| formula | symmetry | case | theory | remark | result |
|---|---|---|---|---|---|
| amorphous Ge9Sb14Se60S17 (at.%) | - | - | ML-hybrid DFT (HSE06) | a learned potential made the glass | estimated gap without tail states 1.99 eV |
| CoGaO3 | Pnma | - | ML-r2SCAN, quasi-harmonic to first order | - | r²SCAN orientation-averaged coefficient of linear thermal expansion at 300 K 6.3 ×10⁻⁶ K⁻¹ |
| Mn3As | Pm-3n | (111) slab | ML-DFT (r2SCAN) | - | work function φ 3.92 eV |
| a-Al2O3 with a largely disordered Al3W overlayer | - | - | ML-DFT (r2SCAN) | a learned potential made the glass | rigid work of separation 1.92 J/m^2 |